Machine-learning estimates, not calculations

At the surrogate r2SCAN+rVV10 level, Pm3̄n Mo₃Ge(100) covered by P6̄m2 LiPd(0001) shows a work of separation of 3.2 J/m².
At the surrogate r2SCAN+rVV10 level, Fm3̄m AcH₂(111) covered by Fm3̄m YH₂(111) shows a work of separation of 0.79 J/m².
According to surrogate r2SCAN+rVV10, P4/nmm LaSF(001) covered by I4₁/a BaWO₄(001) has a work of separation of 1.1 J/m².
At the surrogate r2SCAN+rVV10 level, R3̄ YI₃(0001) covered by Fm3̄m Rh₂P(111) (remark: this method failed a lab check: work of separation) shows a work of separation of 0.48 J/m².
At the surrogate r2SCAN+rVV10 level, Fm3̄m Cs₂PtCl₆(111) covered by Pm3̄n W(111) (remark: this method failed a lab check: work of separation) shows a work of separation of 1.65 J/m².
According to surrogate r2SCAN+rVV10, R3̄m Bi(0001) covered by P3̄m1 Sc₂C(101̄0) has a work of separation of 1.66 J/m².
At the surrogate r2SCAN+rVV10 level, P6₃/mmc WS₂(0001) covered by Pm3̄m ScPt(110) (remark: this method failed a lab check: work of separation) shows a work of separation of 0.88 J/m².
At the surrogate r2SCAN+rVV10 level, Pm3̄m ScRh₃(111) covered by Fddd TiGe₂(001) shows a work of separation of 4.28 J/m².